Estimates for ideal, clean interfaces

Pm-3m CuAu3(110) on top of I4/m Ti5Se4(100) / ML-estimated r2SCAN+rVV10 / ideal work of separation (W_sep) 1.57 J/m^2
R-3c Ni3C(10-14) on F-43m CdSe(100) / ML-estimated r2SCAN+rVV10 (remark: this method failed a lab check: work of separation) / ideal work of separation (W_sep) 1.85 J/m^2
P42/mnm RuO2(110) on top of P4/mmm NbRu(101) / ML-estimated r2SCAN+rVV10 / ideal work of separation (W_sep) 4.31 J/m^2
P63/mmc Ti2GaN(0001) on top of P63mc AlN(10-10) / ML-estimated r2SCAN+rVV10 (remark: this method failed a lab check: work of separation) / ideal work of separation (W_sep) 3.69 J/m^2
R-3m NaTlO2(10-14) on top of I4/mmm Ca4Sb2O(001) / ML-estimated r2SCAN+rVV10 / ideal work of separation (W_sep) 0.99 J/m^2
P-31m Ta2N(10-10) on top of Fd-3m YIr2(110) / ML-estimated r2SCAN+rVV10 / ideal work of separation (W_sep) 4.28 J/m^2
P4/mmm TiAlN2(001) [rock salt (100)] on top of R-3c Ti2O3(11-20) / ML-estimated r2SCAN+rVV10 / ideal work of separation (W_sep) 2.71 J/m^2
I4/mmm WSi2(110) on Fd-3m LuIr2(100) / ML-estimated r2SCAN+rVV10 / ideal work of separation (W_sep) 3.91 J/m^2